## MgGa₂/ZnTe(001) interface
ML-r2SCAN with HSE06 band edges results
remark: this method failed a lab check
Ec − EF at the interface: 0.82 eV

## RhO2 on AlGaN2(000-1)
ML-r2SCAN with HSE06 band edges results
remark: this method failed a lab check
Ec − EF at the interface: 3.28 eV